Estimated by a model fitted to DFT

compound, system, theory, remark, result
monoclinic HfO2, 1NN complex of one Li atom in an interstitial position with K on the Hf sublattice, ML-HSE06, shallow levels aren't counted, transition level for +1/0 relative to the VBM 0.85 eV
SiC, "O_i with charge -2, 3C", estimated HSE06, -, long-range migration barrier 2.97 eV